Rough figures, taken from calculations and perturbed at random

formula & symmetry & case & theory & remark & result \\
\hline
monoclinic HfO₂ & P2₁/c & N replacing O neighboring a vacancy on the O sublattice & approximate HSE06 & N_O–v_O(+6) may not be converged & complex binding energy for N_O⁴⁺ + V_O²⁺ ⇌ (N_O-V_O)⁶⁺ (isolated defects minus complex) -1.03 eV \\
4H-SiC & - & Ge replacing Si neighboring a vacancy on the Si sublattice & approximate HSE06 & Ge_Si–v_Si can rearrange into a lower defect; v_Si can rearrange into a lower defect & complex binding energy for Ge_Si⁰ + V_Si³⁻ ⇌ (Ge_Si-V_Si)³⁻ (isolated defects minus complex) -0.43 eV \\